Estimates from a network trained on simulations for possibly hypothetical materials

Ga0.8125In0.1875N/Ga0.75In0.25N on a (10−10) GaN substrate; ML-HSE06 + spin-orbit coupling (remark: this method failed a lab check); hole barrier from the first layer into the second -0.1 eV
triclinic Ag4Hg2B22P3Se8 (P-1); ML-DFT-r2SCAN; formation energy -0.2 eV/atom
sodium telluride (111) [Fm-3m] with a barium magnesium fluoride (010) [Cmc21] overlayer, coincidence cell 2; ML-r2SCAN+rVV10 (remark: this method failed a lab check); work of separation 0.4 J/m²
Y5Si4 (Cmce); ML-DFT-r2SCAN; bulk modulus 78 GPa
tetragonal AlSb (P42/mnm); ML-DFT-HSE06; electronic permittivity 9
interface between VPt and zinc oxide (10-10); ML-r2SCAN with HSE06 band edges (remark: this method failed a lab check); electron barrier -0.1 eV
Ba in W at 900 K; ML-DFT-r2SCAN; free energy of segregation to grain boundaries -3.0 eV
Ti3Ir/a-Al2O3 stack; ML-DFT-r2SCAN (remark: a learned potential made the glass); unrelaxed work of separation 3.5 J/m²
Ga0.5Al0.5N/indium arsenide on a (110) Zn0.9375Cd0.0625Se substrate; ML-HSE06 + spin-orbit coupling (remark: this method failed a lab check); hole barrier from the first layer into the second -1.6 eV
crystalline vanadium/a-HfSiO4 stack; ML-DFT-r2SCAN (remark: a learned potential made the glass); unrelaxed work of separation 2.8 J/m²
trigonal Sb3Sc3Mo2Se10S3 (P312); ML-HSE06+D3; formation energy -1.0 eV/atom
orthorhombic LaTa3N4 (Cmmm), (021) facet; ML-DFT-r2SCAN; adsorption energy of O by r2SCAN -2.1 eV
cubic CdTe (F-43m); ML-r2SCAN+rVV10; mean lattice thermal conductivity with one isotope of each element at 300 K by the Boltzmann equation in r2SCAN 5 W/(m K)
yttrium oxyfluoride (0001) with a palladium(111) overlayer; ML-r2SCAN+rVV10 with HSE06 band edges; electron barrier 3.8 eV
Si0.15625Ge0.84375/Ge0.96875Sn0.03125 on GaAs(110); ML-HSE06 + spin-orbit coupling (remark: this method failed a lab check); electron barrier from the first layer into the second 0.0 eV
MoNb/a-SiO2 stack; ML-DFT-r2SCAN (remark: a learned potential made the glass); unrelaxed work of separation 2.0 J/m²
interface between copper monotelluride and gallium arsenide (110); ML-DFT-r2SCAN; interface energy 0.6 J/m²
tetragonal CaCo2GaP (I4mm); ML-DFT-r2SCAN; predicted band gap 0.0 eV
barium ditelluride (101) [I4/mcm]/indium phosphide (110) [F-43m] interface; ML-r2SCAN+rVV10 with HSE06 band edges; valence offset (film less substrate) 0.5 eV
Ca0.5Pb0.5HfO3/PbHfO3 on KTa0.5Sb0.5O3(001); an ML model of a dielectric-dependent hybrid + spin-orbit coupling (remark: this method failed a lab check); hole barrier from the first layer into the second 0.4 eV
monoclinic P2Cl4 (P21/c); ML-DFT-r2SCAN; hole mass 3.2 m_e
tetragonal PbGd4Se3 (I4/mmm); ML-r2SCAN+rVV10; predicted band gap 0.0 eV
amorphous antimony-tellurium-sulfur (17 at.% Sb, 57 at.% Te and 26 at.% S); ML-r2SCAN+rVV10 (remark: a learned potential made the glass); density 5.2 g/cm³
MoN-terminated molybdenum mononitride (11−20) with a nickel monoaluminide (110) overlayer; ML-r2SCAN+rVV10 (remark: this method failed a lab check); work of separation 3.0 J/m²
ZrPt/a-Al2O3 stack; ML-DFT-r2SCAN (remark: a learned potential made the glass); unrelaxed work of separation 2.9 J/m²
trigonal Sr2ScSbS2 (P-3m1), (01-13) facet; ML-r2SCAN+rVV10; surface energy 0.7 J/m2
orthorhombic ordered MnSn0.5Ge0.5O4 (Pmn21); ML-r2SCAN+U; bulk modulus 234 GPa
Nb2B3(010) [Cmcm]/Ag2ZnSiS4(010) [Pc] interface; ML-r2SCAN+rVV10 with HSE06 band edges (remark: this method failed a lab check); electron barrier 1.2 eV
tetragonal MoSiO5 (P4/mnc), (100) facet, from the bulk band edges; ML-DFT-HSE06; ionization potential 9.6 eV
Ti2AsN (R3m); ML-DFT-r2SCAN; predicted band gap 0.0 eV
tetragonal Sn (I41/amd), dilute Cu solute; ML-DFT-r2SCAN; heat of solution from its element 0.7 eV
monoclinic ordered Mg0.6Cd0.4Se (C2), (22-3) facet; ML-r2SCAN+rVV10; surface energy 0.6 J/m2